Machine-learning estimates, not calculations

Calculations on a fcc rhodium(111)/AlB2-type yttrium disilicide (10-10) junction with ML-predicted r2SCAN+rVV10 yield a work of separation (WoS) of 4.31 J m⁻².